{"formula": "As₆BaP₂Sn₄Sr₃", "sg": "P1̄", "xc": "ML-r2SCAN+rVV10", "vibrational free energy F_vib at T = 200 K [meV per atom]": -6.5}